CaSeO3 (calcium selenite) in R3c, #161 by ML-r2SCAN+U → hole mass 3.16 m_e
ordered K0.5Na1.5LiAlH6 in Pc, #7 by ML-r²SCAN → hole mass 1.65 m_e
SrTi4N6 in Cmcm, #63 by ML-r²SCAN → hole mass 1.07 m_e
K2Sr2UTe3S3 in C2/m by ML-r2SCAN+rVV10 → hole mass 1.41 m_e
CsNbO3 (cesium niobate) in Amm2, #38 by ML-r2SCAN, without spin-orbit coupling, averaged at 300 K, over all directions → mean hole mass 2.41 mₑ
K4MgO3 in P-1 by ML-r²SCAN → hole mass 14.3 m_e
SrMnF4 in I4/mcm, #140 by ML-r2SCAN+U → hole mass 16.9 m_e
CsLuTe2 in R-3m, #166 by ML-r2SCAN+rVV10 → hole mass 0.51 m_e
RbZr15SnW2O38 in P312 by ML-r²SCAN → hole mass 20.1 m_e
ordered Zn0.875Cd0.125Br0.5Cl1.5 in P-1, #2 by ML-r2SCAN+rVV10 → hole mass 3.7 m_e
La3Mn3SbGe2O14 in P321, #150 by ML-r²SCAN → hole mass 8.6 m_e
Ba2ClO4 in P2_1/c, #14 by ML-r2SCAN+U → hole mass 8.7 m_e
Tl2ZnSnO6 in Ibca by ML-r²SCAN → hole mass 2.91 m_e
CaB2S6 in Fmm2 by ML-r2SCAN, averaged at 300 K, over all directions → mean hole mass 1.36 mₑ
Cu2MnWO6 in I4mm by ML-r2SCAN+U → hole mass 4.2 m_e
H24C14N4O5 in P21 by ML-r2SCAN+rVV10 → hole mass 12.4 m_e